Please note that all values here are machine-learned estimates of the indicated method's results, not actual calculations or measurements. Some random noise has been added.

The relaxed interfacial work of separation obtained with ML-estimated r2SCAN for an overlayer of Cr(110) on TiB(210) (FeB structure) with Al at a coverage of 0.83 ML at the buried interface (remark: not checked against measurements) is about 3.3 J/m2.
This section concerns Al(001) on Ga2O3(010) (β-gallia structure) with a sheet density of 5.8e14 P atoms per cm² where the two meet (remark: this method failed a lab check: a work of adhesion's change between two substrates), whose work of adhesion (energy per area to part the interface into relaxed surfaces, leaving the impurity where the energy is lower) in ML-estimated r2SCAN+rVV10 is about 1.6 J/m2.
The predicted neutral binding energy (referenced to the two isolated neutral defects, positive if pairing is favoured) for S at an interstitial site paired with the F_O substitutional defect at nearest-neighbour distance in Si2N2O (Cmc21), using ML-estimated HSE06, is about 4.6 eV.
At the ML-estimated r2SCAN+rVV10 level, the relaxed work of adhesion for the Hf(0001)/Pd2Si(11-21) (Fe2P structure) boundary decorated with Cr at a coverage of 1 ML (remark: this method has passed no lab check, and failed one on pairs that react) is 3.6 J/m².
Turning to the Be_Si substitutional defect located at the Si(111)/TiCu2Al (relaxed from COD 1541231) boundary (remark: an idealized interface), the ML-estimated r2SCAN segregation energy (dopant energy at the best interface site minus that inside the semiconductor) amounts to -2.2 eV.
The ML-estimated HSE06 neutral-pair binding energy (positive when the pair is more stable than its separate neutral parts) for the 1NN complex of one Zr atom in an interstitial position with a single Br atom replacing Si in SiGe is 2.3 eV.
The short answer is that the ML-estimated HSE06 pair dissociation energy (energy needed to split the neutral pair into isolated neutral defects) for the Cl_i defect as a nearest neighbour of a single Hf atom replacing N in orthorhombic Si2N2O is 2.7 eV.
We consider a vacancy with three B and one Zn on neighbouring lattice sites in silicon, for which the ML-estimated HSE06 overall cluster binding energy (all species neutral, positive when more stable than the fully separated parts) is about 3.6 eV.
Entry for a layer of Au(111) on a substrate of NbN(001) (rock salt structure) with 9.4 O atoms per square nanometre sandwiched between them (remark: not checked against measurements): ML-estimated r2SCAN impurity-modified work of separation = 0.16 J/m².
The table lists the ML-estimated r2SCAN interfacial work of separation (both surfaces relaxed, impurity retained by the one that binds it more strongly) for Ca(111) bonded to Ti-ended 211 MAX-type Ti2AlC(0001) with 5.2e14 Cl atoms per square centimetre in between (remark: not checked against measurements) as about 1.0 J/m².
Property: relaxed interfacial work of separation; system: SrMoO4(112) (scheelite structure) covered first with P at a coverage of 0.92 ML and then with Pt(001) (remark: not checked against measurements); ML-estimated r2SCAN value: about 0.1 J/m².
Note that the ML-estimated r2SCAN dopant segregation energy for Be on the Ge sublattice at the buried interface of Ru (hcp)-covered Ge(110) (remark: an idealized interface) is -1.05 eV.
